Surrogate-model predictions

P21/c MoO2(10-1) on P3121 Se(10-10)
functional: ML-estimated r2SCAN+rVV10
remark: this method failed a lab check: work of separation
work of separation (WoS): 0.31 J/m^2

RbGeI₃(110) [Pm-3m] covered by CdSnP₂(110) [I-42d]
functional: ML-estimated r2SCAN+rVV10
work of separation (WoS): 0.29 J/m^2

P42/mnm GeO2(100) on F-43m CuI(100)
functional: ML-estimated r2SCAN+rVV10
work of separation (WoS): 0.37 J/m^2

Cr₃Si(110) [Pm-3n] covered by FeNi(001) [P4/mmm]
functional: ML-estimated r2SCAN+rVV10
work of separation (WoS): 6.09 J/m^2

P63/mcm Hf5Si3(10-10) on Fd-3m MgAl2O4(110)
functional: ML-estimated r2SCAN+rVV10
remark: this method failed a lab check: work of separation
work of separation (WoS): 2.2 J/m^2

SiGe(110) [F-43m] covered by ZrTe₂(0001) [P-3m1]
functional: ML-estimated r2SCAN+rVV10
remark: this method failed a lab check: work of separation
work of separation (WoS): 0.39 J/m^2

CaZnF₄(001) [I4₁/a] covered by ScRh₃(110) [Pm-3m]
functional: ML-estimated r2SCAN+rVV10
remark: this method failed a lab check: work of separation
work of separation (WoS): 1.3 J/m^2

Ba(110)/ZrO₂(001) (baddeleyite type) interface
functional: ML-estimated r2SCAN+rVV10
remark: this method failed a lab check: a work of adhesion's change between two substrates
interfacial cleavage energy: 1.24 J/m^2

Gd₂Ti₂O₇(110) [Fd-3m] covered by SiO₂(100) [P4₁2₁2]
functional: ML-estimated r2SCAN+rVV10
work of separation (WoS): 2.04 J/m^2

Ho(10-11) [P6₃/mmc] covered by ThP(100) [Fm-3m]
functional: ML-estimated r2SCAN+rVV10
work of separation (WoS): 1.88 J/m^2

Fm-3m TiC(100) on Fm-3m NaCl(100)
functional: ML-estimated r2SCAN+rVV10
remark: this method failed a lab check: work of separation
work of separation (WoS): 0.3 J/m^2

PbCl₂(001) [Pnma] covered by NbN(10-10) [P-6m2]
functional: ML-estimated r2SCAN+rVV10
remark: this method failed a lab check: work of separation
work of separation (WoS): 0.38 J/m^2

Ag₂BaSnS₄(100) [I222] covered by Nb₂AlC(0001) [P6₃/mmc]
functional: ML-estimated r2SCAN+rVV10
remark: this method failed a lab check: work of separation
work of separation (WoS): 2.81 J/m^2

BaF₂(110) [Fm-3m] covered by NaMgF₃(001) [Pnma]
functional: ML-estimated r2SCAN+rVV10
work of separation (WoS): 0.52 J/m^2

Ce(001)/ζ-Fe2N-structured W₂C(101) interface
functional: ML-estimated r2SCAN+rVV10
remark: this method has passed no lab check, and failed one on pairs that react
interfacial cleavage energy: 4.05 J/m^2

CuGaSe₂(110) [I-42d] covered by Zr₅Si₃(10-10) [P6₃/mcm]
functional: ML-estimated r2SCAN+rVV10
remark: this method failed a lab check: work of separation
work of separation (WoS): 2.52 J/m^2

Ag(110) [Fm-3m] covered by Al(110) [Fm-3m]
functional: ML-estimated r2SCAN+rVV10
work of separation (WoS): 2.34 J/m^2

InGaP₂(100) [P-4m2] [zincblende (110)] covered by Nb₃B₄(001) [Immm]
functional: ML-estimated r2SCAN+rVV10
remark: this method failed a lab check: work of separation
work of separation (WoS): 2.79 J/m^2

SrWO₄(001) [I4₁/a] covered by VNi₃(001) [I4/mmm]
functional: ML-estimated r2SCAN+rVV10
remark: this method failed a lab check: work of separation
work of separation (WoS): 1.39 J/m^2

MgSiN₂(120) [Pna2₁] covered by Ti₂AlN(0001) [P6₃/mmc]
functional: ML-estimated r2SCAN+rVV10
remark: this method failed a lab check: work of separation
work of separation (WoS): 3.56 J/m^2

R-3c AlF3(01-12) on I4/mmm Sr2TiO4(110)
functional: ML-estimated r2SCAN+rVV10
work of separation (WoS): 1.13 J/m^2

LaRh(001) [Cmcm] covered by NiSi₂(111) [Fm-3m]
functional: ML-estimated r2SCAN+rVV10
work of separation (WoS): 2.65 J/m^2

Pd(111) [Fm-3m] covered by NdGa₂(10-11) [P6/mmm]
functional: ML-estimated r2SCAN+rVV10
work of separation (WoS): 3.71 J/m^2

HfSe₃(001) [P2₁/m] covered by Na₂S(110) [Fm-3m]
functional: ML-estimated r2SCAN+rVV10
work of separation (WoS): 0.33 J/m^2